Surrogate-model predictions

With ML-predicted HSE06, we obtain for Si substituting for As and an interstitial Cl atom side by side in zinc-blende GaAs [F-43m] a neutral binding energy of 1.56 eV.
With ML-predicted HSE06, we obtain for a silver atom occupying a hafnium site paired with a Lu_Hf substitution in monoclinic HfO2 a charge-conserving binding energy for Ag_Hf(+1) + Lu_Hf(-1) → Ag_Hf–Lu_Hf(0) of 0.79 eV.
Calculations on the Y_Al substitutional defect adjacent to a single Hf atom replacing Al in α-Al2O3 with ML-HSE06 yield an energy gain upon Hf_Al(-1) + Y_Al(0) → Hf_Al–Y_Al(-1) of 0.87 eV.
With ML-estimated HSE06, we obtain for a complex of Ga at an Al site and a C atom at an interstitial site in 2H-AlN a defect-pair binding energy for Ga_Al(0) + C_i(0) → Ga_Al–C_i(0) of 0.1 eV.
Calculations on the V_N defect directly beside a vacancy on the N sublattice in wurtzite GaN with surrogate HSE06 yield a neutral binding energy of 1.07 eV.
Calculations on one Zn atom in place of a host Si atom adjacent to substitutional P on the C site in 4H-SiC with ML-predicted HSE06 yield a fixed-charge binding energy for P_C(+1) + Zn_Si(0) → P_C–Zn_Si(+1) of 0.59 eV.